Output of a DFT surrogate for possibly hypothetical materials (not simulated directly).

With ML-r2SCAN+rVV10 with HSE06 band edges, we obtain for cubic SrPd2 (110) deposited on rock-salt NiO (100) (remark: this method failed a lab check) an electron barrier of 2.39 eV.

With ML-r2SCAN+rVV10, we obtain for TiNbFe [P4/nmm] a shear modulus of 62 GPa.